Estimates from a network trained on simulations for real and hypothetical materials (not simulated directly).

According to an ML model of the study of adsorption in HSE06+D4 (starting from r²SCAN's structures), trigonal RuCo3Te8 (0001) (space group P-3m1, #164) has an adsorption energy of CH3 by HSE06+D4 of 0.84 eV. At the ML-RPBE level, the (0001) surface of Pt5Se4O (space group R-3m) shows an adsorption energy of O by RPBE of 2.08 eV. At the ML-RPBE level, the (20-1) surface of Ba8InGe2 (space group C2/m) shows an adsorption energy of C by RPBE of 2.90 eV. According to an ML model of the study of adsorption in HSE06+D4 (starting from r²SCAN+rVV10's structures), the (010) surface of Sc5CrAsAuS8 (space group P-1) has an adsorption energy of S by HSE06+D4 of -0.40 eV. According to ML-RPBE, cubic Ni3AlN (110) (space group Pm-3m, #221) has an adsorption energy of H by RPBE of -0.39 eV. At the ML-RPBE level, monoclinic Cs2RbAs2 (110) (space group C2/c, #15) shows an adsorption energy of H by RPBE of 0.01 eV. At the ML model of the study of adsorption in HSE06 (starting from r²SCAN's structures) level, hexagonal Nb2Th4ZnGeN4 (10-12) (space group P-6m2, #187) shows an adsorption energy of H by HSE06 of -1.07 eV. At the ML model of the study of adsorption in HSE06+D4 (starting from r²SCAN+rVV10's structures) level, orthorhombic Sc6Mg5Zn (100) (space group Cmmm, #65) shows an adsorption energy of H by HSE06+D4 of -1.19 eV. According to ML-r²SCAN, cubic TiFrAs (111) (space group F-43m, #216) has an adsorption energy of S by r2SCAN of -2.74 eV. At the ML-r²SCAN level, orthorhombic O7Rh2B11 (010) (space group Cmcm, #63) shows an adsorption energy of N by r2SCAN of 0.90 eV. At the ML-RPBE level, hexagonal MnRu3 (0001) (space group P63/mmc, #194) shows an adsorption energy of S by RPBE of -2.21 eV. At the ML model of the study of adsorption in HSE06+D4 (starting from r²SCAN's structures) level, orthorhombic CuGeAsS (111) (space group Pmm2, #25) shows an adsorption energy of H by HSE06+D4 of -0.65 eV.